Output of a DFT surrogate for real and hypothetical materials (not simulated directly):

ML-DFT (r2SCAN) run on Sc4Au5In in P4/mmm finished: predicted band gap = 0.00 eV
ML-r2SCAN+rVV10 run on Sn(100)/V-terminated VB₂(0001) (aluminium diboride structure) stack (remark: this method failed a lab check) finished: interfacial work of separation = 3.45 J/m2
ML-r2SCAN with HSE06's shift run on a-BSiZrYOx (B:Si:Zr:Y = 33:31:21:15) (remark: a learned potential made the glass; this method failed a lab check) finished: predicted optical gap E_opt from Tauc extrapolation = 5.81 eV
ML-DFT (r2SCAN) run on SnIn₂Ni₃ in Pmma, (Sn_In + In_Sn) defect complex, charge: 0 finished: energy cost of swapping two nearby atoms = 0.29 eV
an ML model of a dielectric-dependent hybrid + spin-orbit coupling run on YGaO₃/La₀.₅Y₀.₅ScO₃, strained to Ba₀.₅Sr₀.₅Sn₀.₅Ge₀.₅O₃ (001) (remark: this method failed a lab check) finished: valence band offset of YGaO₃ with respect to La₀.₅Y₀.₅ScO₃ = -0.04 eV
ML-DFT (r2SCAN) run on PdCo₃ in P-6m2 finished: incompressibility = 207 GPa
ML-RPBE run on Na2LiPt2O6 in C2/m, (10-1) surface finished: RPBE adsorption energy of Cl = -0.15 eV
ML-r2SCAN+rVV10 run on monolayer MoSSe (S side down)/IrTe₂ finished: ideal work of separation (unrelaxed) = 0.32 J/m2
ML-DFT (r2SCAN) run on Al₅Yb₃O₁₂ in Cmmm finished: effective mass of electrons = 39 m_0
ML-DFT (r2SCAN) run on Pb₂ZnCa₂O₇ in P-42₁m finished: m_h* = 2.97 m_0
ML-r2SCAN+rVV10 with HSE06 band edges run on monolayer MoTe₂/1T-TaSe₂ (remark: this method failed a lab check) finished: Schottky barrier height for electrons = 1.08 eV
ML-DFT (r2SCAN) run on KPbGaF6 in P312 finished: heat of formation = -2.86 eV per atom
ML-hybrid DFT (HSE06) run on Co₂CaGeC in Cmcm finished: predicted band gap = 0.00 eV
ML-DFT (r2SCAN) run on Ge in Im-3m, dilute Zr solute finished: enthalpy of solution from the pure element = 0.03 eV
ML-DFT (r2SCAN) run on LiAgF4 in Pbcm finished: predicted band gap = 1.78 eV
ML-DFT (LDA) run on Co₆ZnAlSc₂Mg₂ in P6₃/mmc finished: shear modulus μ = 56 GPa
ML-DFT (r2SCAN) run on Cu₂GdKF₈ in Fmm2 finished: incompressibility = 65 GPa
ML-r2SCAN+rVV10 run on Pt(001) on Li2O(111) (antifluorite structure) (remark: this method failed a lab check) finished: interfacial work of separation = 1.13 J/m2
an ML model of the study of a defect (r2SCAN, against HSE06's band edges) run on ordered Mg₀.₁₂₅Zn₀.₈₇₅O in P3m1, substitutional Rh on the Mg site (remark: further charges may be stable) finished: formation energy of the defect with the Fermi level at mid-gap, under growth conditions that favour it = 1.17 eV
ML-DFT (r2SCAN) run on AuAg₂Sr₆N in P2₁/c finished: heat of formation = -0.43 eV per atom
ML-r2SCAN+rVV10 run on tetragonal BaSe₃(001)/monoclinic ScAl₃N₄(010) [wurtzite (11-20)] junction (remark: this method failed a lab check) finished: interfacial work of separation = 0.85 J/m2
ML-r2SCAN+rVV10 run on Sm₂RbHSe₄ in Cmcm finished: effective mass of electrons = 0.57 m_0
ML-r2SCAN with hybrid band edges run on amorphous Y0.6Er0.4O1.5 on 4H-SiC (remark: a learned potential made the glass; this method failed a lab check; 4f levels left out) finished: electron barrier height = -0.13 eV
ML-vdW-DF3-opt2 run on Th₂Pu₄As₂PCl₆ in Cmme finished: predicted band gap = 0.00 eV
ML-r2SCAN+U+rVV10 run on MnPb₂Br₆ in C2/m finished: effective mass of electrons = 0.60 m_0
ML-r2SCAN+U+rVV10 run on Mo12H14MnBr4O14 in P-1 finished: m_h* = 14.7 m_0
ML-r2SCAN+rVV10 run on (10-10) Al₃Ca surface in P6₃/mmc finished: WF = 3.14 eV
ML-DFT (r2SCAN) run on RaTl₂S₂ in R-3m, (Ra_S + S_Ra) defect complex, charge: 0 finished: energy cost of swapping two nearby atoms = 6.28 eV
ML-r2SCAN+rVV10 run on (0001) Zr₃BiO surface in R3 finished: γ_surf = 1.19 J/m2
ML-r2SCAN with hybrid band edges run on amorphous Ti0.9Sn0.1O2 on GaN (remark: a learned potential made the glass; this method failed a lab check) finished: electron barrier height = 0.52 eV
ML-DFT (r2SCAN) run on ScEuGe₂O₇ in C2 finished: high-frequency dielectric constant ε_∞ (r2SCAN) = 3.78
ML-hybrid DFT (HSE06) run on InRb₃O₃ in C2/m finished: predicted band gap = 3.35 eV